Compound; Functional; Free energy of segregation to grain boundaries [eV]
Se in Al at 500 K; ML-DFT-r2SCAN; -0.92
Y solute in Cu at 550 K; ML-DFT-r2SCAN; -1.45
Ba solute in Cu at 450 K; ML-DFT-r2SCAN; -2.33
Cl in Al at 650 K; ML-DFT-r2SCAN; -1.41